# Approximate values from a learned model for materials that may not exist (not first-principles results)

[ML-r²SCAN with HSE06's shift] Hf0.69Ba0.16Y0.15O1.37N0.26 glass (remark: a learned potential made the glass; this method failed a lab check): predicted Tauc gap = 4.02 eV